Estimated by a model fitted to DFT

HfZrO4 (Pc), Ag on Hf's site next to C on O's site, an ordered alloy; ML-HSE; E$_{b}$ (E$_{F}$ = E$_{v}$ + E$_{g}$/2, > 0 is attractive) 3.73 eV
wurtzite AlN (P6$_{3}$mc), pair made of Na in an interstitial position and O incorporated on the N sublattice; surrogate HSE; E$_{b}$ (neutral defects, > 0 is attractive) 2.01 eV
rock-salt MgO, Mg-vacancy-assisted migration of Mg-site C, charge state 0; ML-estimated r²SCAN; migration barrier 2.81 eV
diamond cubic Si (Fd-3m), C on Si's site next to P on Si's site; surrogate HSE (remark: shallow levels aren't counted); trap level E$_{t}$ − E$_{v}$ (0/−) 0.89 eV
rutile SnO$_{2}$ (P4$_{2}$/mnm), pair made of Si incorporated on the O sublattice and P incorporated on the Sn sublattice; ML-HSE (remark: shallow levels aren't counted); trap level E$_{t}$ − E$_{v}$ (3+/+) 2.03 eV
θ-Al$_{2}$O$_{3}$ (C2/m), pair made of C in an interstitial position and Na incorporated on the Al sublattice; ML-predicted HSE (remark: shallow levels aren't counted); trap level E$_{t}$ − E$_{v}$ (+/0) 1.24 eV
alpha-quartz SiO$_{2}$ (P3$_{2}$21), pair made of an O vacancy and Y incorporated on the Si sublattice; ML-estimated HSE; E$_{b}$ (neutral defects, > 0 is attractive) 3.1 eV
diamond-cubic Ge, pair made of Mn in an interstitial position and a substitutional N dopant; ML-estimated HSE; E$_{b}$ (N$_\text{Ge}$[0] + Mn$_\text{i}$[+] → (N$_\text{Ge}$–Mn$_\text{i}$)[+], > 0 is attractive) 1.73 eV
polar orthorhombic HfO$_{2}$ (Pca2$_{1}$), pair made of Mn in an interstitial position and As incorporated on the Hf sublattice; estimated HSE (remark: shallow levels aren't counted); trap level E$_{t}$ − E$_{v}$ (0/−) 4.11 eV
molybdenite (MoS$_{2}$) (P6$_{3}$/mmc), pair made of P incorporated on the S sublattice and Ca incorporated on the Mo sublattice; estimated HSE; E$_{b}$ (Ca$_\text{Mo}$[0] + P$_\text{S}$[−] → (Ca$_\text{Mo}$–P$_\text{S}$)[−], > 0 is attractive) 0.82 eV
ZrO2 (P21/c), Ni migration by the interstitial mechanism, monoclinic, charge +1; ML-predicted HSE; migration barrier 2.45 eV
wurtzite GaN (P63mc), C on N's site next to Ca on Ga's site; ML-predicted HSE; E$_{b}$ (C$_\text{N}$[3+] + Ca$_\text{Ga}$[+] → (C$_\text{N}$–Ca$_\text{Ga}$)[4+], > 0 is attractive) 3.26 eV
zinc-blende ZnS, Li$_\text{i}$ migration, charge state +1; ML-predicted HSE; migration barrier 0.58 eV
zinc-blende GaAs (F-43m), Mo on Ga's site next to interstitial Ni; estimated HSE; E$_{b}$ (Mo$_\text{Ga}$[0] + Ni$_\text{i}$[0] → (Mo$_\text{Ga}$–Ni$_\text{i}$)[0], > 0 is attractive) 0.32 eV
rutile TiO2 (P42/mnm), C on O's site next to Fe on Ti's site; ML-estimated HSE; E$_{b}$ (C$_\text{O}$[3+] + Fe$_\text{Ti}$[−] → (C$_\text{O}$–Fe$_\text{Ti}$)[2+], > 0 is attractive) 0.85 eV
hafnon (HfSiO$_{4}$), pair made of Cu in an interstitial position and B incorporated on the Hf sublattice; surrogate HSE; E$_{b}$ (B$_\text{Hf}$[−] + Cu$_\text{i}$[0] → (B$_\text{Hf}$–Cu$_\text{i}$)[−], > 0 is attractive) 2.85 eV